Values estimated by a neural network for known or invented materials.

compound; space group; system; method; remark; result
β-Al1.25In0.25Ga0.5O3/β-AlInxGa1−xO3 (x = 0.5), pseudomorphic on β-Al0.25Ga1.75O3(010); -; -; an ML model of a dielectric-dependent hybrid+SOC; this method failed a lab check; valence band lineup (first layer measured from the second layer) -0.11 eV
In2HfGeTe6; C2; at 300 K; ML-r2SCAN+rVV10; -; κ_L (isotopically pure) 0.79 W/mK
FeAl on Si(001); -; -; ML-r2SCAN with HSE06 band edges; this method failed a lab check; n-type Schottky barrier 0.44 eV
YAsO4; Cmmm; -; ML-r2SCAN+rVV10; -; estimated band-gap energy 1.33 eV
HfGa3/InGaAs2(001) interface; -; -; ML-r2SCAN with HSE06 band edges; this method failed a lab check; n-type Schottky barrier -0.12 eV
LiBr(100)/Bi2O2Se(103); -; -; ML-r2SCAN+rVV10 with HSE06 band edges; -; valence band lineup (film measured from the substrate) -1.11 eV
TaIr on GaAs(001); -; -; ML-DFT-r2SCAN; -; specific interface energy γ_i 1.29 J m⁻²
NbSn5; P1; (1-10) surface; ML-DFT-r2SCAN; -; surface energy γ 0.67 J m⁻²
CuCr3S5; P3m1, #156; -; ML-DFT-r2SCAN; -; high-frequency dielectric constant 11.8
Hg0.5Cd0.5S/AlAs0.25Sb0.75 on GaSb(001); -; -; ML-HSE06+SOC; this method failed a lab check; conduction band lineup (second layer measured from the first layer) 1.38 eV
AgGaS2(110)/Rb2PtCl6(110); -; -; ML-r2SCAN+rVV10 with HSE06 band edges; -; valence band lineup (film measured from the substrate) 1.80 eV
FeSi-type CoSi(110)–Cr(110) interface; -; -; ML-r2SCAN+rVV10; this method failed a lab check; work of separation W_sep 3.96 J m⁻²